# Properties predicted by machine learning for known or invented materials (not calculations)

crystal, symmetry, theory, result
Sr2MgZn3Au4, P-4m2, ML-r2SCAN, Debye velocity 1.48 km/s
TiCoB, P-62m, ML-r2SCAN, plasma frequency along the direction where it is highest 5.13 eV
Mg4Al2Ru2Pt5W6, P4mm, ML-r2SCAN, reflectance at 550 nm 57.8 %
ZnSnO2F2, Pmmm, ML-r2SCAN, energy spacing of the two uppermost valence bands 0.531 eV
titanium monoxide, Pc, ML-r2SCAN, Debye characteristic temperature from the first moment of the phonon spectrum 696 K
Lu4O, Pmmm, ML-r2SCAN, optical absorption per unit volume of a small spherical particle in water between 700 and 1350 nm 7.02 μm²/μm³
In27SbP26, F-43m, ML-r2SCAN+rVV10, elastic modulus c12 55 GPa
Ti3BiN, Imma, ML-r2SCAN, Young modulus 135 GPa
Zn16Zr9Ta7O41N7, P1, ML-r2SCAN, magnetization M 0.000 μB per atom
Ga7Cu16NiRu8, P4/nmm, ML-r2SCAN, cohesive energy per atom 4.36 eV/atom
I4/mmm Y2BiO2(103) on Pm-3m RuAl(110), -, ML-r2SCAN+rVV10, work function difference (Y2BiO2 minus RuAl) -0.98 eV
1:2 ordered perovskite Sr3NiTa2O9, -, ML-r2SCAN+U shifted to the HSE06 gap, "n (E ∥ c, λ = 589 nm) 2.06"